Task: estimate the ML-r2SCAN+rVV10 with HSE06 band edges result for Pt(001) on SiO2(101) (α-cristobalite structure).
Answer: Ec − EF at the interface 4.62 eV

Q: What does ML-r2SCAN+rVV10 with HSE06 band edges give for the interface between Mo(110) and fluorite-type SrF₂(110)?
A: The Ec − EF at the interface is 3.02 eV.

Q: What does ML-r2SCAN+rVV10 with HSE06 band edges give for the interface between Be(0001) and B-type pentoxide-type Ta₂O₅(110)?
A: The Ec − EF at the interface is 1.60 eV.

Q: What does ML-r2SCAN+rVV10 with HSE06 band edges give for the interface between Pt₃Sn(111) and olivine-type BeAl₂O₄(101)?
A: The Ec − EF at the interface is 5.13 eV.